Machine-learning estimates, not calculations

Ca3Ti2O7(100)/P(010) interface by estimated r2SCAN+rVV10 -> work of separation 0.4 J/m²
PtGe(001)/Cu2ZnSiTe4(001) interface by estimated r2SCAN+rVV10 (remark: this method failed a lab check: work of separation) -> work of separation 1 J/m²
Pm-3m YbHg(110) on P6/mmm FeSn(0001) by estimated r2SCAN+rVV10 -> work of separation 2.1 J/m²
BaTe(100)/wurtzite CuI(11-20) interface by estimated r2SCAN+rVV10 -> work of separation 0.6 J/m²
Rh(001) on rock salt-structured HfN(001) by estimated r2SCAN+rVV10 (remark: this method has passed no lab check, and failed one on pairs that react) -> work of separation 4.4 J/m²
VNi3(001)/MoB(001) interface by estimated r2SCAN+rVV10 -> work of separation 5.9 J/m²
PbSb2O6(10-11)/Cs2O(0001) interface by estimated r2SCAN+rVV10 -> work of separation 0.6 J/m²
Nb(110) on FeSi-structured RhSi(110) by estimated r2SCAN+rVV10 (remark: this method has passed no lab check, and failed one on pairs that react) -> work of separation 4 J/m²
Os(10-10)/Ac(100) interface by estimated r2SCAN+rVV10 -> work of separation 3.6 J/m²
Ga(010) on ilmenite-structured ZnTiO3(10−14) by estimated r2SCAN+rVV10 (remark: this method failed a lab check: a work of adhesion's change between two substrates) -> work of separation 0.8 J/m²
TiN(001) on B-terminated aluminium diboride-structured ScB2(0001) by estimated r2SCAN+rVV10 (remark: this method has passed no lab check, and failed one on pairs that react) -> work of separation 2.6 J/m²
SrMg(110)/FeAl3Si2(001) interface by estimated r2SCAN+rVV10 -> work of separation 2.1 J/m²